Surrogate-model predictions

ML-predicted HSE06 gives a F_O-Cu_i pair in monoclinic zirconia (No. 14) a binding energy Eb (positive = bound) for EF at midgap of -0.07 eV.